formula, method, Φ_Bn [eV]
Zn(0001) coating on corundum-structured In₂O₃(0001), ML-r²SCAN+rVV10 with HSE06 band edges, -0.4
Y(0001) coating on KCl(001), ML-r²SCAN+rVV10 with HSE06 band edges, 1.2
Cr(110) coating on NaTaO₃(001), ML-r²SCAN+rVV10 with HSE06 band edges, 0.0
TiN(001) on SrSnO3(001) (orthorhombic perovskite structure), ML-r²SCAN+rVV10 with HSE06 band edges, -0.1
Ag(111) coating on Zr-ended CaZrO₃(010), ML-r²SCAN+rVV10 with HSE06 band edges, 2.3
Ta(110) coating on PbF₂(111), ML-r²SCAN+rVV10 with HSE06 band edges, 2.3
Pt3Sn(111) on ZnAl2O4(001) (spinel structure), ML-r²SCAN+rVV10 with HSE06 band edges, 3.0
Ag(111) coating on BaWO₄(001), ML-r²SCAN+rVV10 with HSE06 band edges, 2.2
Cu₃Au(111) coating on KBr(001), ML-r²SCAN+rVV10 with HSE06 band edges, 2.6
Cd(0001) coating on baddeleyite-structured HfO₂(001), ML-r²SCAN+rVV10 with HSE06 band edges, 1.3
CoAl(110) coating on TiO2-ended BaTiO₃(001), ML-r²SCAN+rVV10 with HSE06 band edges, 0.0
Cr(110) coating on LaGaO₃(010), ML-r²SCAN+rVV10 with HSE06 band edges, 2.0
Sr(111) coating on SnO(001), ML-r²SCAN+rVV10 with HSE06 band edges, -0.6
Re(0001) coating on Ta₃N₅(011), ML-r²SCAN+rVV10 with HSE06 band edges, 0.3
Pt(111) coating on rutile-structured GeO₂(110), ML-r²SCAN+rVV10 with HSE06 band edges, 1.0
Cu(001) coating on MgGa₂O₄(001), ML-r²SCAN+rVV10 with HSE06 band edges, 1.4